Note: every value here is a machine-learned estimate of the named method's result; none was calculated or measured. Some random noise has been added.

For a single B adatom and Ba occupying one Mo site on neighbouring sites in monolayer MoS2, surrogate HSE06 gives the binding energy (drop in energy from two distant neutral defects to one neutral pair) as about 4.73 eV.
The surrogate HSE06 data give the binding energy (cost of moving the two defects far apart, all species neutral) for a single S interstitial directly beside Al substituting for Sr in SrTiO3 (I4/mcm) as 4.3 eV.
If you need the pair dissociation energy (energy needed to split the neutral pair into isolated neutral defects) for the 1NN complex of interstitial S with Sb on the Be sublattice in wurtzite BeO, surrogate HSE06 gives 4.9 eV.
As for bulk hexagonal BN with the H_N substitutional defect sitting right next to the Si_B substitutional defect, the binding energy (cost of moving the two defects far apart, all species neutral) with surrogate HSE06 comes out at 5.3 eV.
If surrogate HSE06 is used for a pair of adjacent defects in HfO2 (Pca21) comprising one N atom in place of a host O atom and Sc at an interstitial site, the resulting neutral binding energy (referenced to the two isolated neutral defects, positive if pairing is favoured) is 4.2 eV.
Question: For a single Ni atom replacing Al immediately neighbouring Co substituting for Al in rhombohedral LaAlO3 (remark: all defects neutral), what is the pair binding energy in surrogate HSE06? Answer: about 1.0 eV.
Modelling a complex of Cl on the O sublattice and the Ti_i defect at nearest-neighbour separation in Si2N2O (Cmc21) with surrogate HSE06, one finds that the complex binding energy (sum of the two neutral formation energies minus that of the neutral pair) is 0.1 eV.
The surrogate HSE06 prediction for the pair binding energy of the nearest-neighbour pair of substitutional Sb on the Zn site and the Ba_Zn substitutional defect in ZnSe (remark: all defects neutral) is about 0.9 eV.
For the nearest-neighbour pair of Sb on the Se sublattice and substitutional Re on the Mo site in monolayer MoSe2, surrogate HSE06 gives the pair binding strength (energy by which the neutral pair lies below its separate neutral constituents) as 1.0 eV.
For a complex of one Al atom in an interstitial position and Zr occupying one In site at nearest-neighbour separation in In2O3 (Ia-3), the pair binding energy (neutral charge states, negative if unbound) expected from surrogate HSE06 is -1.47 eV.
Q: What is the surrogate HSE06 neutral-pair binding energy for Zn occupying one W site adjacent to Re occupying one W site in monolayer WS2? A: 1.45 eV.
When the 1NN complex of substitutional Ca on the Cu site with Mo at a site normally held by Cu in cuprite Cu2O is treated with surrogate HSE06, the pair dissociation energy (energy needed to split the neutral pair into isolated neutral defects) is about 0.6 eV.
Estimated pair binding strength (energy by which the neutral pair lies below its separate neutral constituents) for a complex of the O monovacancy and As on the O sublattice at nearest-neighbour separation in α-Al2O3 (surrogate HSE06): about 4.20 eV.
